Estimated by a model fitted to DFT

Fm-3m YP(100) on Fm-3m Co2MnGe(100); surrogate r2SCAN+rVV10; interfacial work of separation 3.19 J m⁻²
Al(001)/C-terminated ζ-Fe2N-type W₂C(110) interface; surrogate r2SCAN+rVV10 (remark: this method has passed no lab check, and failed one on pairs that react); interfacial work of separation 2.68 J m⁻²
bcc W(100)/cubic Li₂AgSb(110) interface; surrogate r2SCAN+rVV10 (remark: this method failed a lab check: work of separation); interfacial work of separation 2.44 J m⁻²
orthorhombic V₆Si₅(110)/chalcopyrite CuBS₂(103) interface; surrogate r2SCAN+rVV10 (remark: this method failed a lab check: work of separation); interfacial work of separation 2.3 J m⁻²
fcc Pd(100)/hexagonal Al₅C₃N(0001) interface; surrogate r2SCAN+rVV10 (remark: this method failed a lab check: work of separation); interfacial work of separation 2.7 J m⁻²
TaN(101̄0) (P6̄m2)/cubic Li₂S(110) interface; surrogate r2SCAN+rVV10 (remark: this method failed a lab check: work of separation); interfacial work of separation 0.66 J m⁻²
cubic TaN(100)/B2 PrMg(110) interface; surrogate r2SCAN+rVV10; interfacial work of separation 2.11 J m⁻²
trigonal BaZnO₂(0001)/hexagonal MoTe₂(0001) interface; surrogate r2SCAN+rVV10; interfacial work of separation 0.29 J m⁻²
P63/mmc Li3P(10-10) on I4/mmm Rb2HgO2(101); surrogate r2SCAN+rVV10; interfacial work of separation 0.73 J m⁻²
hexagonal ZnO(101̄0)/trigonal CaSb₂O₆(101̄1) interface; surrogate r2SCAN+rVV10; interfacial work of separation 1.23 J m⁻²
hexagonal Mg(0001)/L12 ScRh₃(100) interface; surrogate r2SCAN+rVV10; interfacial work of separation 3.65 J m⁻²
Fm-3m Au(100) on P63/mmc MnTe(10-10); surrogate r2SCAN+rVV10 (remark: this method failed a lab check: work of separation); interfacial work of separation 1.09 J m⁻²